ML-r2SCAN with HSE06 band edges predicts that Hf5Ge3 on c-BN(001) (remark: this method failed a lab check) has an n-SBH of 3.14 eV. ML-r2SCAN with HSE06 band edges gives the AlSb(001)/VIr₃ interface (remark: this method failed a lab check) an n-SBH of 1.10 eV. ML-r2SCAN with HSE06 band edges predicts that the O-terminated diamond(111)/Hf₅Si₃ interface (remark: this method failed a lab check) has an n-SBH of 3.13 eV. ML-r2SCAN with HSE06 band edges predicts that TaS2 on 4H-SiC(0001) (remark: this method failed a lab check) has an n-SBH of 0.29 eV. ML-r2SCAN with HSE06 band edges gives the Si(111)/Pd₂B interface (remark: this method failed a lab check) an n-SBH of 0.61 eV. ML-r2SCAN with HSE06 band edges gives Nb3Rh on CdS(0001) (remark: this method failed a lab check) an n-SBH of -0.25 eV. ML-r2SCAN with HSE06 band edges predicts that the diamond(111)/Zr₂Si interface (remark: this method failed a lab check) has an n-SBH of 4.05 eV. ML-r2SCAN with HSE06 band edges gives the InGaAs₂(110)/NiBi₂ interface (remark: this method failed a lab check) an n-SBH of 0.02 eV. ML-r2SCAN with HSE06 band edges predicts that Ti2Cu3 on ZnO(10-10) (remark: this method failed a lab check) has an n-SBH of -0.25 eV. ML-r2SCAN with HSE06 band edges gives Hf2Si on GaAs(001) (remark: this method failed a lab check) an n-SBH of 0.54 eV. ML-r2SCAN with HSE06 band edges predicts that MoN on ZnO(000-1) (remark: this method failed a lab check) has an n-SBH of 0.54 eV. ML-r2SCAN with HSE06 band edges gives TiFe on AlN(000-1) (remark: this method failed a lab check) an n-SBH of 2.31 eV. ML-r2SCAN with HSE06 band edges predicts that the AlGaN₂(10-10)/Ca interface (remark: this method failed a lab check) has an n-SBH of 1.99 eV. ML-r2SCAN with HSE06 band edges predicts that ScCu2Ga on 3C-SiC(001) (remark: this method failed a lab check) has an n-SBH of 0.30 eV. ML-r2SCAN with HSE06 band edges gives NbCr2 on GaAs(001) (remark: this method failed a lab check) an n-SBH of 0.61 eV. ML-r2SCAN with HSE06 band edges gives the AlSb(001)/VP₄ interface (remark: this method failed a lab check) an n-SBH of 1.00 eV.